Machine-learning estimates, not calculations

Crystal  Space group  Case  Theory  Remark  Result
HfZrO4  Pc  empty O lattice site paired with W substituting for Zr at nearest-neighbour distance, an ordered alloy  surrogate HSE06  -  pair binding energy at total charge +4 -0.09 eV
rutile TiO2  -  scandium on the titanium site paired with a vacant oxygen site  ML-estimated HSE06  -  energy gain upon Sc_Ti(0) + v_O(+2) → Sc_Ti–v_O(+2) 0.06 eV
wurtzite AlN  P63mc  single Zr atom replacing Al directly beside substitutional Re on the Al site  ML-estimated HSE06  -  reaction energy gain for Re_Al(-1) + Zr_Al(0) → Re_Al–Zr_Al(-1) 1.16 eV
Ge  Fd-3m  hydrogen hopping via vacancies, diamond-cubic, on Ge's site, paired with a vacancy of Ge, charge 0  surrogate r2SCAN  -  kinetic barrier to long-range diffusion 1.13 eV
ferroelectric orthorhombic HfO2  -  O vacancy with one Be atom in place of a host Hf atom as its nearest neighbour  ML-predicted HSE06  shallow levels aren't counted  0/-1 level, VBM-referenced 4.65 eV
wurtzite GaN  -  single In atom replacing Ga paired with Sn at a site normally held by Ga at nearest-neighbour distance  ML-estimated HSE06  -  neutral binding energy -0.02 eV
zinc-blende ZnSe  F-43m  Y at a Zn site next to interstitial H  ML-HSE06  -  binding energy with pair and constituents neutral 2.05 eV
Au  -  substitutional Ge on the Au sublattice diffusing with a Au vacancy, fcc  ML-estimated r2SCAN  -  hopping barrier for long-range diffusion 0.29 eV